Properties predicted by machine learning for possibly hypothetical materials.

With ML-r2SCAN meta-GGA, we obtain for a (211) slab of tin antimonide (F$\bar{4}$3m) a surface energy σ of 0.32 J/m2. Calculations on a (0001) slab of FeNb$_4$S$_8$ (P6$_3$/mmc) with ML-r2SCAN meta-GGA yield a surface energy σ of 0.46 J/m2. With ML-DFT-LDA, we obtain for the (001) surface of NbGeAs (C2/m) a surface energy σ of 1.24 J/m2. With ML-r2SCAN meta-GGA, we obtain for a (11$\bar{1}$) slab of PaNi (P2$_1$/m) a surface energy σ of 1.59 J/m2.